{"formula": "Sc3SbTe6", "sg": "Pnnm", "case": "(010) surface", "xc": "an ML model of the study of adsorption in HSE06 (starting from r2SCAN's structures)", "O adsorption energy (HSE06) [eV]": -0.1}
{"formula": "Cu6 O8 Rh1(111) slab", "sg": "P4/mmm", "xc": "ML-RPBE", "adsorption energy of atomic hydrogen at the GGA-RPBE level [eV]": -1.2}
{"formula": "Ga2 Sc1(116) slab", "sg": "I4₁/amd", "xc": "ML-RPBE", "adsorption energy of atomic hydrogen at the GGA-RPBE level [eV]": -0.2}
{"formula": "Ga3 Si1 Y2(111) slab", "sg": "Pmm2", "xc": "an ML model of the study of adsorption in HSE06 (starting from r2SCAN+rVV10's structures)", "O adsorption energy (HSE06) [eV]": -1.4}
{"formula": "Co2Sb9S6", "sg": "P-62m", "case": "(10-10) surface", "xc": "ML-RPBE", "adsorption energy of atomic hydrogen at the GGA-RPBE level [eV]": 0.0}
{"formula": "scandium(III) oxide(100) slab", "sg": "C2/m", "xc": "ML-r²SCAN", "DFT-r2SCAN adsorption energy of atomic hydrogen [eV]": 1.4}
{"formula": "Au1 Sn3 Y3(100) slab", "sg": "C2/m", "xc": "an ML model of the study of adsorption in HSE06 (starting from r2SCAN's structures)", "S adsorption energy (HSE06) [eV]": -2.3}
{"formula": "Au2 Co26 Ga3 In8 Mg1 N8(001) slab", "sg": "Amm2", "xc": "an ML model of the study of adsorption in HSE06+D4 (starting from r2SCAN's structures)", "adsorption energy of sulfur from HSE06 with the D4 dispersion correction [eV]": -0.9}
{"formula": "Hf3 N4 Ti1(100) slab", "sg": "Pm3̄m", "xc": "an ML model of the study of adsorption in HSE06 (starting from r2SCAN's structures)", "HSE06 adsorption energy of NH₃ [eV]": -0.9}
{"formula": "NbRuRhPd", "sg": "Pmmm", "case": "(001) surface", "xc": "ML-RPBE", "adsorption energy of atomic nitrogen at the GGA-RPBE level [eV]": -0.7}
{"formula": "Al1 O6 Y3(110) slab", "sg": "Cmc2₁", "xc": "an ML model of the study of adsorption in HSE06 (starting from r2SCAN's structures)", "O adsorption energy (HSE06) [eV]": 2.3}
{"formula": "Li12 Mg6 Ni1(104) slab", "sg": "P4₁2₁2", "xc": "ML-RPBE", "adsorption energy of atomic hydrogen at the GGA-RPBE level [eV]": -0.5}
{"formula": "CuAs2O6", "sg": "P42/mnm", "case": "(101) surface", "xc": "ML-RPBE", "adsorption energy of atomic nitrogen at the GGA-RPBE level [eV]": 2.9}
{"formula": "Bi1 Pd2 Sr1(110) slab", "sg": "Fm3̄m", "xc": "ML-RPBE", "adsorption energy of atomic hydrogen at the GGA-RPBE level [eV]": -0.2}
{"formula": "Hf1 Pd4(0001) slab", "sg": "R3̄m", "xc": "ML-RPBE", "adsorption energy of atomic carbon at the GGA-RPBE level [eV]": 3.1}
{"formula": "Cu1 Er1 Pb1(112̄0) slab", "sg": "P6₃mc", "xc": "ML-RPBE", "adsorption energy of atomic carbon at the GGA-RPBE level [eV]": 2.6}
{"formula": "O4 Ti3(001) slab", "sg": "I4₁/amd", "xc": "an ML model of the study of adsorption in HSE06+D4 (starting from r2SCAN's structures)", "adsorption energy of oxygen from HSE06 with the D4 dispersion correction [eV]": -1.1}
{"formula": "Mn1 Ni4 Zr3(011̄8) slab", "sg": "R3̄m", "xc": "ML-r²SCAN", "DFT-r2SCAN adsorption energy of atomic hydrogen [eV]": -0.9}
{"formula": "Ge1 P1 Pd6(211) slab", "sg": "P4/mmm", "xc": "ML-RPBE", "adsorption energy of atomic carbon at the GGA-RPBE level [eV]": 2.8}
{"formula": "Ag3ZnAl2", "sg": "Imma", "case": "(110) surface", "xc": "ML-RPBE", "adsorption energy of atomic hydrogen at the GGA-RPBE level [eV]": 0.2}
{"formula": "Fe2 Si2 Y1(107) slab", "sg": "I4/mmm", "xc": "ML-r²SCAN", "r2SCAN-calculated adsorption energy E_ads for H₂O [eV]": -0.9}
{"formula": "K1 Mo2 N12 Si6 Ti1(0001) slab", "sg": "P6̄2m", "xc": "an ML model of the study of adsorption in HSE06 (starting from r2SCAN's structures)", "O adsorption energy (HSE06) [eV]": 2.1}
{"formula": "Au7 Ir1 Pb8 Sn8(111) slab", "sg": "F4̄3m", "xc": "ML-RPBE", "adsorption energy of atomic hydrogen at the GGA-RPBE level [eV]": -0.1}
{"formula": "V11Co", "sg": "Immm", "case": "(101) surface", "xc": "ML-BEEF-vdW, on RPBE's structures", "O adsorption energy (BEEF-vdW) [eV]": -2.6}